# Values estimated by a neural network for real and hypothetical materials (not first-principles results)

Compound & Space group & Case & Method & IP [eV] \\
\hline
SrZnSnSe$_4$(010) surface & Fdd2 & from the bulk band edges & ML-r2SCAN+rVV10 & 5.49 \\
Sr$_4$CoNbO$_8$(101) surface & Cmmm & from the bulk band edges & ML-r2SCAN+U & 4.39 \\
SrGa2O4 & Pnma & (001) surface, from the bulk band edges & ML-r2SCAN & 5.28 \\
Al$_2$In$_2$PdF$_{14}$(0001) surface & P321 & from the bulk band edges & ML-HSE06 & 10.14 \\
Na5CoO2Te & P4/mmm & (112) surface, from the bulk band edges & ML-HSE06 & 3.26 \\
SrAg2Te2 & Pnma & (210) surface, from the bulk band edges & ML-r2SCAN+rVV10 & 4.65 \\
Cd$_4$OSe$_2$S(102) surface & I$\bar{4}$2m & from the bulk band edges & ML-HSE06 & 6.42 \\
C3H10CdNO7P (010) & Cc & from the bulk band edges & ML-HSE06 & 7.72 \\
InGa$_2$N$_3$(221) surface & Cmc2$_1$ & from the bulk band edges & ML-r2SCAN & 5.78 \\
MgThSe$_3$(110) surface & Cmcm & from the bulk band edges & ML-r2SCAN+rVV10 & 5.87 \\
ThTiO$_4$(100) surface & I4$_1$/amd & from the bulk band edges & ML-HSE06 & 8.23 \\
BaMg40Zn7N32 & Imm2 & (010) surface, from the bulk band edges & ML-r2SCAN & 3.53 \\
LiCd$_2$AlSe$_4$(101) surface & I$\bar{4}$2m & from the bulk band edges & ML-HSE06 & 6.51 \\
cesium zinc orthophosphate(010) surface & Pna2$_1$ & from the bulk band edges & ML-r2SCAN & 6.33 \\
Fr$_2$SnI$_6$(111) surface & Fm$\bar{3}$m & from the bulk band edges & ML-r2SCAN+rVV10 & 5.81 \\
MnB$_2$O$_4$(010) surface & P$\bar{1}$ & from the bulk band edges & ML-r2SCAN+U & 6.11 \\